Estimates for ideal, clean interfaces

When cubic Mo3Ge(100) on a rhombohedral Zr3O(10-11) substrate is calculated with ML-predicted r²SCAN+rVV10, the work of separation (WoS) is 3.78 J/m². We ran ML-predicted r²SCAN+rVV10 on P63/mmc Ti2GaN(10-10) on P63/mmc Ru2B3(10-12) and found that its work of separation (WoS) is 3.64 J/m². When a V(110)/CrB-structured YSi(111) stack is calculated with ML-predicted r²SCAN+rVV10 (remark: this method has passed no lab check, and failed one on pairs that react), the interfacial cleavage energy is 3.02 J/m². When hexagonal AlB2(0001) on a tetragonal NiSi3P4(102) substrate is calculated with ML-predicted r²SCAN+rVV10 (remark: this method failed a lab check: work of separation), the work of separation (WoS) is 1.45 J/m². We ran ML-predicted r²SCAN+rVV10 on hexagonal SrAs(10-10) on a cubic CsAu(110) substrate and found that its work of separation (WoS) is 0.72 J/m². When hexagonal AuSn(10-10) on a rhombohedral CsICl2(01-12) substrate is calculated with ML-predicted r²SCAN+rVV10 (remark: this method failed a lab check: work of separation), the work of separation (WoS) is 0.62 J/m². We ran ML-predicted r²SCAN+rVV10 on V(110) on HfO2(110) (polar orthorhombic hafnia structure) (remark: this method failed a lab check: a work of adhesion's change between two substrates) and found that its interfacial cleavage energy is 2.58 J/m². When P6/mmm TaB2(10-11) on C2/m Ga2O3(100) is calculated with ML-predicted r²SCAN+rVV10 (remark: this method failed a lab check: work of separation), the work of separation (WoS) is 0.82 J/m². We ran ML-predicted r²SCAN+rVV10 on hexagonal YSi2(11-20) on a monoclinic As2Te3(001) substrate (remark: this method failed a lab check: work of separation) and found that its work of separation (WoS) is 0.84 J/m². We ran ML-predicted r²SCAN+rVV10 on cubic Ir(100) on an oP10-CrB4(101) substrate and found that its work of separation (WoS) is 5.14 J/m². We ran ML-predicted r²SCAN+rVV10 on orthorhombic MgTe2O5(001) on an orthorhombic Gd3GaO6(110) substrate and found that its work of separation (WoS) is 0.89 J/m². When trigonal Ta2C(0001) on a cubic V3Si(110) substrate is calculated with ML-predicted r²SCAN+rVV10, the work of separation (WoS) is 5.01 J/m².